Machine-learning estimates, not calculations

Pm-3m YZn (110) on top of R-3c aluminum fluoride (01-12); ML-estimated r2SCAN+rVV10 (remark: this method failed a lab check: work of separation); interface separation energy: 0.95 J m-2
P6_3/mmc beryllium (0001) on top of I4/m Nb4N5 (100); ML-estimated r2SCAN+rVV10; interface separation energy: 2.54 J m-2
Cmc2_1 tungsten diphosphide (010) on top of Pnma platinum silicide (100); ML-estimated r2SCAN+rVV10; interface separation energy: 2.24 J m-2
I4/mmm TiGa3(112) on Fm-3m NaCl(100); ML-estimated r2SCAN+rVV10 (remark: this method failed a lab check: work of separation); interface separation energy: 0.31 J m-2
Cmcm ZrSi(010) on Pnma SrNbO3(101); ML-estimated r2SCAN+rVV10; interface separation energy: 1.7 J m-2
Cmcm SrSn(001) on R-3m HgIn(01-12); ML-estimated r2SCAN+rVV10; interface separation energy: 1.18 J m-2
P6_3mc gallium nitride (0001)B on top of R-3 scandium chloride (0001); ML-estimated r2SCAN+rVV10; interface separation energy: 0.33 J m-2
P6_3/mmc Pt2B (10-10) on top of I4_1/a SrAu2O4 (110); ML-estimated r2SCAN+rVV10 (remark: this method failed a lab check: work of separation); interface separation energy: 3.05 J m-2
Pm-3m PdCu3(110) on Pnma ThS2(100); ML-estimated r2SCAN+rVV10 (remark: this method failed a lab check: work of separation); interface separation energy: 1.63 J m-2
P6_3/mmc niobium gallium carbide (0001) on top of Pnma nickel germanide (001); ML-estimated r2SCAN+rVV10; interface separation energy: 3.68 J m-2
F-43m ZrCoBi (110) on top of Pa-3 ruthenium ditelluride (100); ML-estimated r2SCAN+rVV10; interface separation energy: 1.79 J m-2
Pm-3m Sc3InN (110) on top of Im-3m cesium (110); ML-estimated r2SCAN+rVV10; interface separation energy: 0.49 J m-2
P6/mmm LaGa2(10-11) on Cmcm BaPdS2(110); ML-estimated r2SCAN+rVV10 (remark: this method failed a lab check: work of separation); interface separation energy: 1.01 J m-2
Im-3m tungsten (110) on top of Cmc2_1 Rb2Se3 (010); ML-estimated r2SCAN+rVV10 (remark: this method failed a lab check: work of separation); interface separation energy: 2.04 J m-2
Fd-3m LiZn (100) on top of Im-3m niobium (100); ML-estimated r2SCAN+rVV10; interface separation energy: 2.42 J m-2
Fm-3m yttrium nitride (100) on top of C2/c yttrium niobate (010); ML-estimated r2SCAN+rVV10; interface separation energy: 0.66 J m-2
interface between tantalum (110) and N-terminated molybdenum mononitride (11−20); ML-estimated r2SCAN+rVV10 (remark: this method has passed no lab check, and failed one on pairs that react); work of interfacial separation per unit area: 4.31 J m-2
Pm-3m MgAu (110) on top of Pnma Ru2Si (010); ML-estimated r2SCAN+rVV10; interface separation energy: 2.77 J m-2
Fm-3m niobium carbide (100) on top of P6_3/mmc ZrNi3 (10-10); ML-estimated r2SCAN+rVV10; interface separation energy: 3.14 J m-2
P6_3/mmc zinc (10-10) on top of I4/mcm dihafnium silicide (001); ML-estimated r2SCAN+rVV10; interface separation energy: 3.45 J m-2
P6_3/mcm Hf5Al3N (10-10) on top of Fm-3m calcium fluoride (110); ML-estimated r2SCAN+rVV10 (remark: this method failed a lab check: work of separation); interface separation energy: 0.82 J m-2
Pm-3m MgPd (100) on top of F-43m NbRuSb (100); ML-estimated r2SCAN+rVV10 (remark: this method failed a lab check: work of separation); interface separation energy: 2.7 J m-2
Fd-3m LaRh2 (100) on top of Pnma Cr3C (011); ML-estimated r2SCAN+rVV10; interface separation energy: 3.88 J m-2
interface between cadmium (0001) and tantalum(V) nitride (011); ML-estimated r2SCAN+rVV10 (remark: this method failed its lab check); work of interfacial separation per unit area: 0.78 J m-2